Calculated results with some random noise added

| formula | space group | system | theory | remark | result |
|---|---|---|---|---|---|
| zinc-blende cadmium telluride | F-43m | interstitial Cu diffusion, q = +1 | approximate r2SCAN | - | migration barrier (in all three dimensions) 0.45 eV |
| zinc-blende boron nitride | F-43m | interstitial Au diffusion, q = +1 | approximate r2SCAN | - | migration barrier (in all three dimensions) 3.53 eV |
| C | Fd-3m | Ga migration by the interstitial mechanism, diamond-cubic, charge +1 | approximate HSE06 | - | migration barrier (along [0 1 1]) 3.74 eV |
| wurtzite aluminum nitride | P63mc | interstitial H diffusion, q = +1 | approximate HSE06 | - | migration barrier (within the (0 0 1) plane) 0.59 eV |
| zinc-blende gallium antimonide | F-43m | interstitial S diffusion, q = 0 | approximate r2SCAN | The final single points moved r2SCAN's barrier by -0.23 eV, so it depends on the k-points, or on which electronic state a run finds | migration barrier (in all three dimensions) 0.82 eV |
| wurtzite gallium nitride | P63mc | interstitial Cl diffusion, q = -1 | approximate r2SCAN | - | migration barrier (within the (0 0 1) plane) 0.85 eV |
| fluorite-type calcium fluoride | Fm-3m | V_Ca-mediated Mg_Ca diffusion, q = -2 | approximate r2SCAN | - | migration barrier (in all three dimensions) 1.72 eV |
| tetragonal zirconia | P42/nmc | interstitial Al diffusion, q = +3 | approximate r2SCAN | 1 of the search's elastic bands or relaxations gave no result, which could hide a lower path; The r2SCAN search in 96 sites also met a path whose top is at only about 2.1 eV | migration barrier (within the (0 0 1) plane) 2.84 eV |
| zinc-blende indium phosphide | F-43m | interstitial N diffusion, q = 0, unpaired electrons: 1 | approximate r2SCAN | In r2SCAN, at the highest saddle, a mostly filled level lies 0.20 eV above the host's conduction edge, so with that method's gap the defect may not hold this charge there | migration barrier (in all three dimensions) 1.05 eV |
| corundum alumina | R-3c | interstitial Si diffusion, q = +4 | approximate r2SCAN | r2SCAN's barrier changed by +0.51 eV from the smaller supercell to the larger, so it may not be converged in the cell's size | migration barrier (in all three dimensions) 2.77 eV |
| MgO | Fm-3m | Br migration by the interstitial mechanism, rock-salt, charge +1 | approximate r2SCAN | The lowest form's or the saddle's largest moves, in the smaller cell and then in HSE06, add up to over 0.8 Å, so HSE06's value is less sure | migration barrier (in all three dimensions) 2.19 eV |
| wurtzite beryllium oxide | P63mc | interstitial Cu diffusion, q = 0, unpaired electrons: 1 | approximate r2SCAN | - | migration barrier (within the (0 0 1) plane) 0.87 eV |